Approximate values from a learned model for known or invented materials (not simulated directly)

ML-r2SCAN+rVV10 gives amorphous As68Ga22Zn10 oxide (remark: a learned potential made the glass) a formation energy per atom of -1.66 eV per atom.